Estimated by a model fitted to DFT

Calculations on a Co–Ba defect pair (Co_i–Ba_Hf) in monoclinic HfO2 with estimated HSE06 hybrid DFT yield a binding energy (positive if bound) for neutral defects of 5.07 eV.